Estimates for ideal, clean interfaces

TaNi3 (010) on TiIr3 (100) by ML-predicted r2SCAN+rVV10 -> work of separation 5.24 J/m²
YH2 (111) on ZrS2 (0001) by ML-predicted r2SCAN+rVV10 (remark: this method failed a lab check: work of separation) -> work of separation 1.79 J/m²
ZrSi2 (010) on SrMoO4 (001) by ML-predicted r2SCAN+rVV10 (remark: this method failed a lab check: work of separation) -> work of separation 1.63 J/m²
Cu3Ge (001) on LaRh2 (100) by ML-predicted r2SCAN+rVV10 -> work of separation 2.9 J/m²
I4/mmm NbPd3(001) on P63/m AcCl3(10-10) by ML-predicted r2SCAN+rVV10 (remark: this method failed a lab check: work of separation) -> work of separation 0.71 J/m²
TiSi2 (010) [Cmcm] on Ta3S2 (010) by ML-predicted r2SCAN+rVV10 -> work of separation 1.27 J/m²
PdCu3 (100) on BaTiF6 (10-10) by ML-predicted r2SCAN+rVV10 (remark: this method failed a lab check: work of separation) -> work of separation 0.36 J/m²
V (110) on top of Sr-terminated SrSnO3 (010) by ML-predicted r2SCAN+rVV10 (remark: this method failed a lab check: a work of adhesion's change between two substrates) -> work of separation 1.56 J/m²
P6/mmm ZrB2(10-11) on Pm-3m PaIr3(100) by ML-predicted r2SCAN+rVV10 -> work of separation 4.95 J/m²
TbHg (111) on CoSi (111) by ML-predicted r2SCAN+rVV10 -> work of separation 3.17 J/m²
Ir (001) on top of Sc2Si2O7 (110) by ML-predicted r2SCAN+rVV10 (remark: this method failed a lab check: a work of adhesion's change between two substrates) -> work of separation 1.18 J/m²
PtS2 (0001) on GdGaO3 (110) by ML-predicted r2SCAN+rVV10 -> work of separation 0.58 J/m²
cubic TaN (100) on WTe2 (001) by ML-predicted r2SCAN+rVV10 -> work of separation 1.14 J/m²
Fm-3m Al(111) on R-3c Ni3C(01-12) by ML-predicted r2SCAN+rVV10 -> work of separation 4.38 J/m²
Cr (100) on YGe3 (010) by ML-predicted r2SCAN+rVV10 -> work of separation 3.11 J/m²
YScO3 (001) on Si3Ge (112) [diamond structure (110)] by ML-predicted r2SCAN+rVV10 -> work of separation 1.82 J/m²
IrSi (011) on BaAl2Te4 (100) by ML-predicted r2SCAN+rVV10 (remark: this method failed a lab check: work of separation) -> work of separation 0.5 J/m²
I41/amd Sn(100) on Pnma CoB(210) by ML-predicted r2SCAN+rVV10 -> work of separation 1.98 J/m²
YN (100) on cubic ZnS (100) by ML-predicted r2SCAN+rVV10 -> work of separation 1.15 J/m²
tetragonal YSi2 (001) on MgAu (100) by ML-predicted r2SCAN+rVV10 -> work of separation 2.37 J/m²
V3Si (111) on SrSn2As2 (0001) by ML-predicted r2SCAN+rVV10 -> work of separation 2 J/m²
I4/m Hf5Te4(110) on P42/mnm MgF2(100) by ML-predicted r2SCAN+rVV10 (remark: this method failed a lab check: work of separation) -> work of separation 0.41 J/m²
Nb5Se4 (100) on Nb3Al2C (100) by ML-predicted r2SCAN+rVV10 -> work of separation 1.39 J/m²
P42/mnm IrO2(100) on Pbcn FeAl3Si2(100) by ML-predicted r2SCAN+rVV10 -> work of separation 4.95 J/m²